Formula, Space group, Theory, Spin-orbit-induced spin splitting in the valence band [meV]
CsRbZrF6, "P312, #149", ML-r2SCAN+SOC, 6.18
Sm2Sn7WO19, "C2, #5", ML-r2SCAN+SOC, 1.60
CsSrCl3, Pm-3m, ML-r2SCAN+SOC, 0.00
Ca2Y4Ti5O18, "R-3m, #166", ML-r2SCAN+SOC, 0.00
Rb2NaGaO3, "Cmme, #67", ML-r2SCAN+SOC, 0.00
Zn2BrCl3, Pmm2, ML-r2SCAN+SOC, 0.01
Rb8As2Te, "Immm, #71", ML-r2SCAN+SOC, 0.00
MgCdAsCl, "I2_12_12_1, #24", ML-r2SCAN+SOC, 0.86
C8H16N2O2Pt, "C2/c, #15", ML-r2SCAN+SOC, 0.00
FrBi(CrO4)2, "R-3, #148", ML-r2SCAN+SOC, 0.00
BaMg3(CO3)4, "R32, #155", ML-r2SCAN+SOC, 0.00
C12H19N5O2, "P-1, #2", ML-r2SCAN+SOC, 0.00